formula, space group, case, method, remark, result
Al6Pd, R-3m, "Al–Pd antisite pair, charge: 0", ML-r2SCAN, -, antisite pair formation energy (nearby sites) 0.94 eV
(110) Ta2Si3 surface, Fmmm, -, ML-r2SCAN, -, electron work function 4.47 eV
(110) Ti3Pt4Bi4 surface, I-42m, from the bulk band edges, ML-r2SCAN, -, ionization energy 4.39 eV
CsKZnSiO4, P-1, -, ML-HSE06, -, predicted E_g 5.17 eV
MoSSe monolayer (S side down) supported on HfSiS, -, -, ML-r2SCAN+rVV10, -, unrelaxed W_sep 0.30 J m-2
"crystalline NiRh/Al2O3 stack, with 7 interfacial O atoms per nm²", -, -, ML-r2SCAN, a learned potential made the glass; this method failed a lab check, eWF 6.27 eV
Bi2ZnZrO6, R3, Al on Zn's site, ML-r2SCAN with HSE06 band edges, further charges may be stable, E(0/-) - E_VBM 3.41 eV
"melt-quenched amorphous Se-Ge-Ga (20 at.% Ge and 17 at.% Ga, balance Se)", -, -, ML-r2SCAN+rVV10, a learned potential made the glass, formation energy per atom (E_form) -0.36 eV atom⁻¹
Sr2ScO3F, P4/nmm, "Sc–Sr antisite pair, charge: 0", ML-r2SCAN+U, -, antisite pair formation energy (nearby sites) 2.67 eV
RhCuSi, Pnma, "Si and Rh on each other's sites, charge: 0", ML-r2SCAN, -, antisite pair formation energy (nearby sites) 2.43 eV
TbCrO4Br, P-1, -, ML-r2SCAN, -, conduction-band effective mass 3.0 m0
Zr0.9Si0.1O1.22N0.52/MoS2 monolayer heterojunction, -, -, ML-r2SCAN with hybrid band edges, a learned potential made the glass; this method failed a lab check, ΔE_c (insulator relative to the semiconductor) 1.50 eV
La3Y3MgRh2, P-421m, -, ML-r2SCAN, -, formation energy from the elements -0.44 eV atom⁻¹
crystalline ZrC on amorphous ZrO2, -, -, ML-r2SCAN, a learned potential made the glass, rigid work of separation 2.08 J m-2
Ca2NiF6, P42/mnm, -, ML-r2SCAN+U, -, m_h* 22.6 m0
GaGeSe bilayer, -, -, ML-r2SCAN+rVV10, this method failed a lab check, work of adhesion (W_ad) 0.251 J m-2
As8S9, P2/c, Si_As, "an ML model of the study of a defect (r2SCAN+rVV10, against HSE06's band edges)", further charges may be stable, defect formation energy at mid-gap under the most favorable growth conditions 1.83 eV
Ti2NiPd5, Pbam, -, ML-r2SCAN, -, plasma frequency 2.26 eV
LiLa4AgO8, Cmmm, -, ML-r2SCAN, -, ε_∞ 5.18
amorphous Si69Al31 oxynitride with 5% N, -, -, ML-HSE06, a learned potential made the glass, predicted electronic band gap taking tail states into account 5.33 eV
amorphous Zr0.9Ta0.1O1.76N0.2 on Si, -, -, ML-r2SCAN with hybrid band edges, a learned potential made the glass; this method failed a lab check, ΔE_c (insulator relative to the semiconductor) 0.85 eV
ScWB4, Pbam, -, ML-r2SCAN, -, r2SCAN high-frequency relative permittivity 30.8
Pt2Ge on a c-BN(001) substrate, -, -, ML-r2SCAN, -, interface energy 4.41 J m-2
interface between Pd(001) and GeO2(110) (rutile structure), -, -, ML-r2SCAN+rVV10 with HSE06 band edges, -, φ_Bn 0.98 eV